Within ML-r²SCAN, ZrTe2GaAl4 in I4/mmm is found to have a highest plasma frequency of 4.48 eV.
Ti$_2$Cr$_3$V in R-3m, No. 166 was studied in ML-r²SCAN, where its highest plasma frequency equals 3.92 eV.
Within ML-r2SCAN+rVV10, Gd$_2$Ni$_3$Si in R-3m, No. 166 is found to have a highest plasma frequency of 4.47 eV.
Y$_3$Au$_8$Cu$_3$ in C2/m, No. 12 was studied in ML-r²SCAN, where its highest plasma frequency equals 4.79 eV.